Formula  Symmetry  Functional  Separation of the two highest valence bands in the VBM spin channel [eV]
monoclinic GdTiAs2O8F  C2/m  ML-DFT (r2SCAN)  0.007
trigonal cesium thallium plutonium chloride CsTlPuCl6  P-31c  ML-r²SCAN+rVV10  0.006
orthorhombic potassium manganese chloride K5MnCl8  Cmmm  ML-r²SCAN+U+rVV10  0.611
Na2Fe(SbO4)(CO3)  P21  ML-r²SCAN+U  0.002
BeCuBr4  P-1  ML-r²SCAN+U  0.013
monoclinic rubidium potassium uranium oxide Rb2KUO4  C2/m  ML-r²SCAN+U  1.385
rhombohedral thallium manganese fluoride TlMnF6  R-3m  ML-r²SCAN+U  0.806
rhombohedral sodium manganese oxide Na4Mn3O8  R32  ML-r²SCAN+U  0.007